Machine-learning estimates, not calculations

According to ML-predicted HSE06, Li substituting for Zr paired with the Zr monovacancy at nearest-neighbour distance in monoclinic ZrO2 [P21/c] (remark: shallow levels aren't counted) has a -5/-7 thermodynamic level below the CBM of 2.44 eV.
At the ML-predicted HSE06 level, the F_Sb-In_Ga complex in zinc-blende GaSb (remark: shallow levels aren't counted) shows a +1/0 level, VBM-referenced of 0.2 eV.
At the ML-estimated HSE06 level, a nearest-neighbor pair of Ta replacing an Al atom and Hf substituting for Al in α-Al2O3 shows a binding energy evaluated at mid-gap of -0.69 eV.
At the surrogate HSE06 level, a vacancy left by a missing O atom immediately neighbouring the Fe-on-Hf substitution in monoclinic HfO2 shows a complex binding energy for total charge -2 of 0.61 eV.
According to ML-HSE06, a missing zirconium atom beside sulfur on the oxygen site in Hf0.5Zr0.5O2 in hafnia's polar orthorhombic form, with Hf and Zr in alternate (001) planes (remark: shallow levels aren't counted) has a E(+4/+2) − E_VBM of 1.93 eV.
At the estimated HSE06 level, a nearest-neighbor pair of a vacancy on the S site and Al in place of one Mo atom in 2H-MoS2 [P63/mmc] shows a binding energy (Fermi level at mid-gap) of 0.58 eV.
At the estimated HSE06 level, the interstitial Pt atom in the +2 charge state in zircon, ZrSiO4 shows a hopping barrier for long-range diffusion of 1.13 eV.
According to ML-HSE06, the nearest-neighbour pair of Li at an interstitial site and an extra H atom between lattice sites in wurtzite GaN [P63mc] has a binding energy (Fermi level at the conduction band's bottom) of 1.02 eV.
According to ML-HSE06, the first-neighbour pair formed by P occupying one Al site and H at an interstitial site in rhombohedral LaAlO3 has a pair binding energy at total charge -1 of 0.87 eV.
At the ML-predicted HSE06 level, interstitial H next to interstitial K in α-quartz SiO2 shows a binding energy (positive if they attract) (Fermi level at the conduction band's bottom) of -0.38 eV.
At the ML-predicted HSE06 level, the first-neighbour pair formed by the Co_i defect and substitutional B on the Zn site in zinc-blende ZnSe shows a binding energy of the neutral pair of 1.02 eV.
At the ML-estimated HSE06 level, Na at an Al site next to Te on the N site in wurtzite AlN shows a binding energy (positive if they attract) (Na_Al(0) + Te_N(+1) → Na_Al–Te_N(+1)) of 2.92 eV.
According to ML-estimated HSE06, Pt on the Si site beside a Be_Si substitution in silicon (remark: shallow levels aren't counted) has a location of ε(-1/-2) above the valence band edge of 1.06 eV.
According to ML-predicted HSE06, the Ge_In-O_i complex in InGaZnO4 [P2/m] (an ordered alloy) (remark: shallow levels aren't counted) has a transition level above valence band (+1/-1) of 2.44 eV.
At the ML-predicted HSE06 level, interstitial Fe diffusion in Si3N4 [P63/m] (β-phase, charge +2) shows a migration barrier of 0.3 eV.
At the surrogate HSE06 level, the Sc_C–V_C complex in the +3 charge state in 4H-SiC shows a migration enthalpy of 4.67 eV.
At the surrogate r2SCAN level, the 0 state of He atom at an interstitial site in Ga2O3 [C2/m] (β-phase) shows a migration energy of 0.38 eV.
According to ML-estimated HSE06, the C_Ga-Na_i pair in zinc-blende GaAs [F-43m] has a binding energy (positive if they attract) (C_Ga(+1) + Na_i(+1) → C_Ga–Na_i(+2)) of -0.22 eV.
At the ML-estimated HSE06 level, Ca on In's site next to Lu on In's site in bixbyite In2O3 (remark: shallow levels aren't counted) shows an energy of the 0/-1 transition below the conduction band bottom of 1.9 eV.
According to ML-r2SCAN, migration of interstitial Ge in Cu2O [Pn-3m] (cuprite, charge 0) has a migration barrier of 0.56 eV.
At the ML-HSE06 level, Nb at a site normally held by Si in the first coordination shell of the Ge_Si substitutional defect in Si2N2O [Cmc21] shows a binding energy, neutral complex from neutral partners of 0.12 eV.
According to ML-predicted HSE06, C on O's site next to N on O's site in hexagonal La2O3 [P-3m1] (remark: shallow levels aren't counted) has a transition level above valence band (+1/-1) of 3.55 eV.
At the surrogate HSE06 level, Ga on Hf's site next to Se on O's site in HfSiO4 [I41/amd] (remark: shallow levels aren't counted) shows a (+3/+1) level measured from the valence band maximum of 1.04 eV.
According to surrogate r2SCAN, the +4 state of Zr in interstitial configuration in wurtzite BeO has a migration enthalpy of 2.79 eV.